Compound; Method; Unrelaxed W_sep [J/m^2]
monolayer ZrNCl on a Cd(0001) electrode; ML-r2SCAN+rVV10; 0.36